Estimates for ideal, clean interfaces

Calculations on Pm-3m AuZn(100) on Pm-3m ThRh3(110) with ML-predicted r²SCAN+rVV10 yield an ideal work of separation (W_sep) of 3.83 J/m².

Calculations on Pd2Si(0001) (P-62m) grown on DyH2(111) (Fm-3m) with ML-predicted r²SCAN+rVV10 yield an ideal work of separation (W_sep) of 2.77 J/m².

With ML-predicted r²SCAN+rVV10, we obtain for Al(100) (Fm-3m) grown on Er(10-11) (P6_3/mmc) an ideal work of separation (W_sep) of 2.7 J/m².

With ML-predicted r²SCAN+rVV10, we obtain for Cu6Sn5(100) (C2/c) grown on Rb2TeCl6(110) (Fm-3m) (remark: this method failed a lab check: work of separation) an ideal work of separation (W_sep) of 0.39 J/m².

Calculations on BaAgSb(0001) (P6_3/mmc) grown on LaSeF(0001) (P6_3/mmc) with ML-predicted r²SCAN+rVV10 yield an ideal work of separation (W_sep) of 0.89 J/m².

With ML-predicted r²SCAN+rVV10, we obtain for CuPd(110) on Al2SiO5(101) (andalusite structure) (remark: this method failed a lab check: a work of adhesion's change between two substrates) a separation work of 0.82 J/m².

With ML-predicted r²SCAN+rVV10, we obtain for CrB(010) (Cmcm) grown on Ni3Se2(11-20) (R32) an ideal work of separation (W_sep) of 4.58 J/m².

With ML-predicted r²SCAN+rVV10, we obtain for Fe3Al(100) (Fm-3m) grown on Li2S(111) (Fm-3m) (remark: this method failed a lab check: work of separation) an ideal work of separation (W_sep) of 1.06 J/m².

Calculations on Nb3Se4(11-20) (P6_3/m) grown on ZrH2(101) (I4/mmm) with ML-predicted r²SCAN+rVV10 yield an ideal work of separation (W_sep) of 1.13 J/m².

Calculations on BaF2(111) (Fm-3m) grown on BaO2(001) (I4/mmm) with ML-predicted r²SCAN+rVV10 yield an ideal work of separation (W_sep) of 0.57 J/m².

With ML-predicted r²SCAN+rVV10, we obtain for P63/mmc Zr3Al3C5(0001) on P42/nmc Nb4O5(201) an ideal work of separation (W_sep) of 3.08 J/m².

Calculations on CoAl(110) (Pm-3m) grown on Ni(110) (Fm-3m) with ML-predicted r²SCAN+rVV10 yield an ideal work of separation (W_sep) of 4.18 J/m².

With ML-predicted r²SCAN+rVV10, we obtain for GaAs(100) (F-43m) grown on Pr2O2Se(01-11) (P-3m1) an ideal work of separation (W_sep) of 0.74 J/m².

Calculations on YB4(100) (P4/mbm) grown on PtAl(111) (P2_13) with ML-predicted r²SCAN+rVV10 yield an ideal work of separation (W_sep) of 3.31 J/m².

Calculations on Mo2C(010) (Pbcn) grown on ZrO2(110) (Pca2_1) with ML-predicted r²SCAN+rVV10 (remark: this method failed a lab check: work of separation) yield an ideal work of separation (W_sep) of 2.57 J/m².

Calculations on SrSn(111) (Cmcm) grown on W(111) (Im-3m) with ML-predicted r²SCAN+rVV10 yield an ideal work of separation (W_sep) of 2.21 J/m².